ML estimates (not simulated directly)

[ML-r²SCAN with hybrid band edges] 4H-SiC with an amorphous Ho0.6Ti0.4O1.7 overlayer (remark: a learned potential made the glass; this method failed a lab check; 4f levels left out): electron barrier = -0.07 eV
[ML-r²SCAN with hybrid band edges] amorphous Nb0.5Zr0.5O1.37N0.59 on InP (remark: a learned potential made the glass; this method failed a lab check): electron barrier = 0.92 eV
[ML-r²SCAN with hybrid band edges] ML tungsten disulfide with an amorphous Mg2Al2O5 overlayer (remark: a learned potential made the glass; this method failed a lab check): electron barrier = 2.48 eV
[ML-r²SCAN with hybrid band edges] InGaAs2 with an amorphous Ta0.6Nd0.4O2.1 overlayer (remark: a learned potential made the glass; this method failed a lab check; 4f levels left out): electron barrier = 2.51 eV
[ML-r²SCAN with hybrid band edges] amorphous Al0.9P0.1O1.6 on GaN (remark: a learned potential made the glass; this method failed a lab check): electron barrier = 3.01 eV
[ML-r²SCAN with hybrid band edges] InGaAs2 with an amorphous Ta0.9Ga0.1O2.4 overlayer (remark: a learned potential made the glass; this method failed a lab check): electron barrier = 2.03 eV
[ML-r²SCAN with hybrid band edges] amorphous Sc0.9P0.1O1.37N0.15 on monolayer WSe2 (remark: a learned potential made the glass; this method failed a lab check): electron barrier = 2.01 eV
[ML-r²SCAN with hybrid band edges] amorphous Zr0.6La0.4O1.1N0.47 on GaN (remark: a learned potential made the glass; this method failed a lab check): electron barrier = 1.02 eV